crystal; symmetry; functional; remark; result
ZrGeBiTe6; I4/mmm, tetragonal; ML-rev-vdW-DF2; -; predicted band gap 0.0 eV
β-Al0.5In0.25Ga1.25O3/β-AlIn0.25Ga0.75O3 on β-Ga2O3(010); -; an ML model of a dielectric-dependent hybrid + SOC; this method failed a lab check; electron barrier from the first layer into the second 0.4 eV